Si<sub>8</sub>C<sub>3</sub>F<sub>22</sub> (space group C2, no. 5) by ML-r2SCAN meta-GGA → m<sub>h</sub> 19.3 m0
NaTiO(AsO4) (space group P21/c) by ML-r2SCAN meta-GGA → m<sub>h</sub> 4.5 m0
CaMgUO<sub>5</sub> (calcium magnesium uranium oxide) (space group C2/c, no. 15) by ML-r2SCAN meta-GGA → m<sub>h</sub> 2.63 m0
HgS<sub>2</sub>O<sub>7</sub> (space group P2<sub>1</sub>/c, no. 14) by ML-r2SCAN meta-GGA → m<sub>h</sub> 5.3 m0
AcWO<sub>4</sub> (actinium tungsten oxide) (space group C2/c, no. 15) by ML-r²SCAN+U → m<sub>h</sub> 5.7 m0
PaIF<sub>3</sub> (space group P2<sub>1</sub>/m, no. 11) by ML-r²SCAN+rVV10 → m<sub>h</sub> 8.5 m0
Mo12H19Cl2N3OMn (space group P-1) by ML-r²SCAN+rVV10 → m<sub>h</sub> 9.4 m0
TiP<sub>2</sub>H<sub>6</sub>C<sub>10</sub>O<sub>2</sub>F<sub>8</sub> (space group P-1, no. 2) by ML-r²SCAN+rVV10 → m<sub>h</sub> 7.1 m0